Q: What does ML-r²SCAN shifted to the HSE06 gap give for Nd2B4Pb3O12 (space group P21/c)?
A: The refractive index along the c axis at 589 nm is 2.0.

Task: estimate the ML-r²SCAN shifted to the HSE06 gap result for Be4Mo2CN4 (space group R3m).
Answer: refractive index along the c axis at 589 nm 3.1

Task: estimate the ML-r²SCAN shifted to the HSE06 gap result for tetragonal TaAg2NaO4 (space group I-4).
Answer: refractive index along the c axis at 589 nm 1.9

Task: estimate the ML-r²SCAN+rVV10 shifted to the HSE06 gap result for KMnP (space group P4/nmm).
Answer: refractive index along the c axis at 589 nm 2.8

Q: What does ML-r²SCAN+rVV10 shifted to the HSE06 gap give for rhombohedral CuK3Cs2Sb2 (space group R-3m)?
A: The refractive index along the c axis at 589 nm is 3.8.

Q: What does ML-r²SCAN+rVV10 shifted to the HSE06 gap give for monoclinic Ba5O4S (space group Pm)?
A: The refractive index along the c axis at 589 nm is 2.1.

Q: What does ML-r²SCAN+rVV10 shifted to the HSE06 gap give for orthorhombic Sn3BaBr8 (space group Pmm2)?
A: The refractive index along the c axis at 589 nm is 2.4.

Q: What does ML-r²SCAN+rVV10 shifted to the HSE06 gap give for orthorhombic Li2Ge2S5 (space group Pmm2)?
A: The refractive index along the c axis at 589 nm is 2.3.

Q: What does ML-r²SCAN shifted to the HSE06 gap give for orthorhombic CaKP3O9 (space group Pnma)?
A: The refractive index along the c axis at 589 nm is 1.5.

Q: What does ML-r²SCAN shifted to the HSE06 gap give for triclinic Y5PdLa3O14 (space group P-1)?
A: The refractive index along the c axis at 589 nm is 2.1.

Task: estimate the ML-r²SCAN shifted to the HSE06 gap result for monoclinic Pa2ZnO6 (space group Pm).
Answer: refractive index along the c axis at 589 nm 2.1

Task: estimate the ML-r²SCAN shifted to the HSE06 gap result for RuSbAs (space group Pmn21).
Answer: refractive index along the c axis at 589 nm 4.6